# Properties predicted by machine learning for real and hypothetical materials (not simulated directly)

ML-r²SCAN gives the (310) surface of Sc3Nb2Re8Pd2 (space group I-4) a surface energy σ of 2.68 J m⁻².